Machine-learning estimates for possibly hypothetical materials (not calculations)

ML-r²SCAN+rVV10 gives Ca6Sb3P [P21/c] an elastic constant (C13) of 25 GPa.
ML-r²SCAN+rVV10 predicts that the PdGe(011)/NbSe2(0001) interface has a contact potential of -1.14 eV.
ML-DFT-HSE06 predicts that CaHfP2O8 [C2/m, #12] has a birefringence of 0.048.
ML-r²SCAN+rVV10 predicts that the ZnGa2O4(100)/AlSb(100) interface, lattice match 2 has a shortest distance across of 1.76 Å.
ML-DFT-r2SCAN predicts that Ce5InS8 [I-4] has a vibrational free energy (100 K) of 24.6 meV/atom.
ML-r²SCAN+rVV10 gives Tl9Cd2Ge3Br22 [P4/m] a density of 6.07 g/cm³.
ML-DFT-r2SCAN predicts that InAg2PdLa4 [R-3m, #166] has an elastic constant (C11) of 78 GPa.
ML-GW (G0W0@r²SCAN) gives PuBa4N5 [I4, #79] an estimated least direct gap of 1.45 eV.
ML-r²SCAN+rVV10 gives P3H11PbC10O10 [R-3] a hole density of states mass of 7.6 m_e.
ML-r²SCAN+U predicts that Sn2Co2CdTl2F17 [P1, #1] has a distance to the next conduction band of its spin of 0.39 eV.
ML-r²SCAN with spin–orbit coupling gives CoLiBO3 [P-1, #2] a valence spin splitting of 0.00 meV.
ML-r²SCAN+rVV10 predicts that Ag2TlSbBr6 [R3, #146] has an electron mass (in the ab plane) of 1.26 m_e.
ML-DFT-r2SCAN gives Rb2Si4O9 [P63/m, #176] an electron polaron mass of 0.78 m_e.
ML-r²SCAN+rVV10 predicts that Rb2NiTeWS4 [Pc, #7] has a distance to the next valence band of 0.060 eV.
ML-DFT-r2SCAN predicts that Ti8ScO6 [P2/m, #10] has a Young's modulus of 293 GPa.
ML-DFT-r2SCAN gives Au6WPt6Ru5Ca2 [Immm, #71] a width of hyperbolic range of 0.000 eV.